ML estimates for possibly hypothetical materials (not first-principles results):

According to ML-RPBE, the (100) surface of ScAu2Ga (P4/mmm) has a C adsorption energy (RPBE) of 2.9 eV.

According to an ML model of the study of adsorption in HSE06 (starting from r2SCAN+rVV10's structures), the (0001) surface of AgAsP2Se6 (R-3) has an E_ad of H using HSE06 of 1.1 eV.

At the ML model of the study of adsorption in HSE06 (starting from r2SCAN's structures) level, the (100) surface of AlVO4 (I-4) shows an E_ad of F using HSE06 of 0.8 eV.

At the ML-r2SCAN level, the (210) surface of Ge3SiSe4 (Pmn21) shows a r²SCAN adsorption energy of H₂O of -0.6 eV.

According to ML-r2SCAN, the (102) surface of Li2CoIn8 (P4/mmm) has an oxygen adsorption energy calculated with the r²SCAN functional of -0.4 eV.

At the ML-r2SCAN level, a (201̄)-oriented surface of Lu₈P₄Se₃ (C2/m, monoclinic) shows a hydrogen adsorption energy calculated with the r²SCAN functional of -0.5 eV.

According to ML-RPBE, a (110)-oriented surface of Heusler Au₂CuAl has an O adsorption energy (RPBE) of 0.1 eV.

According to ML-RPBE, a (001)-oriented surface of ZrAu₃ (Pmmn, orthorhombic) has an O adsorption energy (RPBE) of -0.2 eV.

According to ML-RPBE, the (010) surface of RbAuIn2 (Cmcm) has a H adsorption energy (RPBE) of 0.3 eV.

According to ML-RPBE, a (102)-oriented surface of WRh₂Pt (P4/mmm, tetragonal) has an adsorption energy of CO calculated with the RPBE functional of -1.6 eV.

According to ML-r2SCAN, a (001)-oriented surface of LaFe₂Ag (Pmmn, orthorhombic) has a nitrogen adsorption energy calculated with the r²SCAN functional of -1.5 eV.

According to ML-r2SCAN, the (110) surface of Fe3PdLu8 (P2/m) has a r²SCAN adsorption energy of CH₃ of -0.3 eV.